Machine-learning estimates.

With ML-r2SCAN+rVV10 shifted to the HSE06 gap, we obtain for Ag$_3$GeTePSe$_3$ (P2$_1$2$_1$2$_1$) a static electronic birefringence of 0.23.